Output of a DFT surrogate for real and hypothetical materials (not first-principles results)

When Bi6 In2 Ni1 O1 (Fm-3m) is calculated with ML-DFT (r2SCAN), the wavelength (dip in reflectance) is 484 nm.
When Au1 Cr1 Pd2 (P4/mmm) is calculated with ML-DFT (r2SCAN), the wavelength (dip in reflectance) is 503 nm.
We ran ML-DFT (r2SCAN) on La4 Pd3 Sn1 (I4/mmm) and found that its wavelength (dip in reflectance) is 500 nm.
We ran ML-DFT (r2SCAN) on La3 Pd2 Sc3 (P-62m) and found that its wavelength (dip in reflectance) is 418 nm.